A fitted model's guesses:

## rhodium monotelluride deposited on gallium nitride (101̄0)
ML-r2SCAN with HSE06 band edges results
remark: this method failed a lab check
electron barrier: 1.4 eV

## Ag₃NiP₈Pt₂₈Te₈ in Cmcm, orthorhombic
ML-DFT-r2SCAN results
shear modulus: 44 GPa